amorphous Si₂₀Ti₁₃.₃O₆₆.₇ | an ML model of a learned potential | specific mass: 2.73 g/cc
RhGe on Ge(110) | ML-r2SCAN with HSE06 band edges (remark: this method failed a lab check) | φ_Bn: 0.64 eV